Estimates only: a machine-learned model predicted what each named method would give, and no value below is a calculation or measurement. Some random noise has been added.

Within the ML-DFT-HSE06 approximation, the binding energy of the complex (neutral pair from neutral constituents, energy released on pairing) for bromine on the oxygen site neighboring interstitial niobium in rutile TiO2 takes the value -0.4 eV.
The ML-DFT-HSE06 number for the pair stabilization energy (energy saved by combining two neutral defects into a neutral complex) of lanthanum substituting for W adjacent to a single magnesium atom replacing W in single-layer WS2 is 0.9 eV.
Note on the zinc–manganese complex (Zn_Ge–Mn_i) in quartz-type germanium oxide: binding energy (positive if they attract) (between neutral defects) with ML-DFT-HSE06 is 6.55 eV.
Evaluating the binding energy (positive if they attract) (between neutral defects) for the complex formed by the Al interstitial and the S interstitial in hafnon (HfSiO4) with ML-DFT-HSE06 gives 5.61 eV.
The ML-DFT-HSE06 pair binding energy for neutral pair from neutral constituents (energy cost of separating the pair) for a nearest-neighbor $\mathrm{V_{F}}$–$\mathrm{Na_{i}}$ pair in CaF$_{2}$ (calcium fluoride) (Fm$\bar{3}$m) is 1.6 eV.
Here the pair dissociation energy (energy needed to split the neutral pair into isolated neutral defects) for substitutional lanthanum on the Mo site as a nearest neighbour of an extra zinc atom on the monolayer in single-layer MoS2 is given by ML-DFT-HSE06 as 2.3 eV.
The ML-DFT-HSE06 functional places the pair binding energy (neutral pair from neutral constituents, positive means attraction) for the N_{i}–Bi_{Ca} pair in cubic CaF2 at 4.35 eV.
The ML-DFT-HSE06 binding energy (positive if they attract) (between neutral defects) for a B dopant on an Al site complexed with Nb at an interstitial site in AlAs is 1.1 eV.
For reference, the ML-DFT-HSE06 E_bind (> 0 is attractive) for neutral defects for Ni_i-As_O in wurtzite BeO (P63mc) is 6.6 eV.
The predicted E_bind for neutral pair from neutral constituents (> 0 is attractive) for H(As)–S(i) in gallium arsenide, using ML-DFT-HSE06, is about 3.33 eV.
In the case of N_i-Fe_i in rutile tin dioxide, the pairing energy (isolated defects minus complex) for neutral defects from ML-DFT-HSE06 is 3.17 eV.
If you need the pair binding energy (neutral defects, positive if bound) for the nickel–gold complex (Ni_i–Au_i) in zinc blende ZnSe (F-43m), ML-DFT-HSE06 gives 1.23 eV.
Entry for Ca on Zn's site next to interstitial Nb in wurtzite ZnO (P63mc): ML-DFT-HSE06 binding energy (positive if they attract) (between neutral defects) = 0.21 eV.
The ML-DFT-HSE06 data give the binding energy (positive if they attract) (between neutral defects) for the silicon-silver pair (Si_O–Ag_i) in monoclinic InGaZnO4 (P2/m, compositionally ordered alloy) as 2.44 eV.
Estimated pair stabilization energy (energy saved by combining two neutral defects into a neutral complex) for a complex of an added zinc atom on top of the layer and carbon at a site normally held by Se at nearest-neighbour separation in single-layer MoSe2 (ML-DFT-HSE06): about 2.1 eV.
Modelling S on N's site next to Si on N's site in wurtzite AlN (P63mc) with ML-DFT-HSE06, one finds that the binding energy (> 0 is attractive) for neutral defects is about 3.8 eV.
